Neural-network predictions for materials that may not exist.

With ML-r²SCAN with HSE06's shift, we obtain for a-GaGeTe (atomic ratio Ga:Ge:Te = 5:6:89) (remark: a learned potential made the glass; this method failed a lab check) a predicted Tauc gap energy ET of 0.5 eV.
Calculations on amorphous B41Si29Hf21Y9 oxide with ML-r²SCAN with HSE06's shift (remark: a learned potential made the glass; this method failed a lab check) yield a predicted Tauc gap energy ET of 6.3 eV.
Calculations on a-Ge₃Si₄Te₃ with ML-r²SCAN with HSE06's shift (remark: a learned potential made the glass; this method failed a lab check) yield a predicted Tauc gap energy ET of 0.7 eV.
Calculations on a-Ti₂₁.₆Mg₁₇.₆O₆₀.₈ with ML-r²SCAN with HSE06's shift (remark: a learned potential made the glass; this method failed a lab check) yield a predicted Tauc gap energy ET of 4.3 eV.
Calculations on amorphous P29Ge20Te32S19 with ML-r²SCAN with HSE06's shift (remark: a learned potential made the glass; this method failed a lab check) yield a predicted Tauc gap energy ET of 0.7 eV.
Calculations on amorphous Sb40In26Se21Te13 with ML-r²SCAN with HSE06's shift (remark: a learned potential made the glass; this method failed a lab check) yield a predicted Tauc gap energy ET of 0.3 eV.
Calculations on amorphous Mo65Al24Ta11 oxide with ML-r²SCAN with HSE06's shift (remark: a learned potential made the glass; this method failed a lab check) yield a predicted Tauc gap energy ET of 4.1 eV.
Calculations on amorphous As23Si20Se26Te31 with ML-r²SCAN with HSE06's shift (remark: a learned potential made the glass; this method failed a lab check) yield a predicted Tauc gap energy ET of 1.2 eV.
With ML-r²SCAN with HSE06's shift, we obtain for a-Al₁₁.₅Nb₁₁.₂Hf₇.₇Mg₄.₅O₆₅.₁ (remark: a learned potential made the glass; this method failed a lab check) a predicted Tauc gap energy ET of 4.4 eV.
With ML-r²SCAN with HSE06's shift, we obtain for amorphous Si61Zr23Ga9La7 oxide (remark: a learned potential made the glass; this method failed a lab check) a predicted Tauc gap energy ET of 5.9 eV.
With ML-r²SCAN with HSE06's shift, we obtain for a-Pb₃₆Ca₆.₂Si₅.₂O₅₂.₆ (remark: a learned potential made the glass; this method failed a lab check) a predicted Tauc gap energy ET of 2.8 eV.
Calculations on a-Ta₁₃.₁Ti₉Zr₉O₆₈.₈ with ML-r²SCAN with HSE06's shift (remark: a learned potential made the glass; this method failed a lab check) yield a predicted Tauc gap energy ET of 4.4 eV.
Calculations on a-Si–Al–O–N (28.1 at.% Si, 10.4 at.% Al, 41.2 at.% O and 20.3 at.% N) with ML-r²SCAN with HSE06's shift (remark: a learned potential made the glass; this method failed a lab check) yield a predicted Tauc gap energy ET of 5.5 eV.
With ML-r²SCAN with HSE06's shift, we obtain for a-In₂₄.₇Hf₇.₉Sn₄.₉O₆₂.₅ (remark: a learned potential made the glass; this method failed a lab check) a predicted Tauc gap energy ET of 2.7 eV.
With ML-r²SCAN with HSE06's shift, we obtain for a-GeAsSbS (atomic ratio Ge:As:Sb:S = 17:22:56:5) (remark: a learned potential made the glass; this method failed a lab check) a predicted Tauc gap energy ET of 0.3 eV.
With ML-r²SCAN with HSE06's shift, we obtain for amorphous Zr56Y34Hf7Te3 oxide (remark: a learned potential made the glass; this method failed a lab check) a predicted Tauc gap energy ET of 4.9 eV.
Calculations on amorphous As50Sb6Ge9Te35 with ML-r²SCAN with HSE06's shift (remark: a learned potential made the glass; this method failed a lab check) yield a predicted Tauc gap energy ET of 0.7 eV.
Calculations on a-Si–Ge–O–N (19.4 at.% Si, 17.2 at.% Ge, 43.7 at.% O and 19.7 at.% N) with ML-r²SCAN with HSE06's shift (remark: a learned potential made the glass; this method failed a lab check) yield a predicted Tauc gap energy ET of 4.3 eV.
Calculations on a-Zr₂₀.₅W₉.₆O₆₉.₉ with ML-r²SCAN with HSE06's shift (remark: a learned potential made the glass; this method failed a lab check) yield a predicted Tauc gap energy ET of 4.2 eV.
Calculations on a-Ba₂₂.₁Pb₁₈W₅O₅₅ with ML-r²SCAN with HSE06's shift (remark: a learned potential made the glass; this method failed a lab check) yield a predicted Tauc gap energy ET of 2.9 eV.
Calculations on a-SiAsTe (atomic ratio Si:As:Te = 10:26:64) with ML-r²SCAN with HSE06's shift (remark: a learned potential made the glass; this method failed a lab check) yield a predicted Tauc gap energy ET of 0.8 eV.
Calculations on a-SnSbSe (atomic ratio Sn:Sb:Se = 19:57:24) with ML-r²SCAN with HSE06's shift (remark: a learned potential made the glass; this method failed a lab check) yield a predicted Tauc gap energy ET of 0.3 eV.
With ML-r²SCAN with HSE06's shift, we obtain for a-BSe (atomic ratio B:Se = 43:57) (remark: a learned potential made the glass; this method failed a lab check) a predicted Tauc gap energy ET of 2.6 eV.
With ML-r²SCAN with HSE06's shift, we obtain for a-B₂₂Li₁₆.₈Y₇.₉O₅₃.₃ (remark: a learned potential made the glass; this method failed a lab check) a predicted Tauc gap energy ET of 6.6 eV.